Estimated by a model fitted to DFT

{"compound": "α-alumina", "space_group": "R3̄c", "system": "defect pair of B substituting for Al and Ca substituting for Al", "method": "estimated HSE06", "E_bind for B_Al′′ + Ca_Al′ -> (B_Al–Ca_Al)′′′ (energy released on pairing) [eV]": -0.23}
{"compound": "h-boron nitride", "space_group": "P6₃/mmc", "system": "defect pair of F substituting for N and F substituting for N", "method": "surrogate HSE06", "E_bind for F_N•• + F_N•• -> (F_N–F_N)•••• (energy released on pairing) [eV]": -2.83}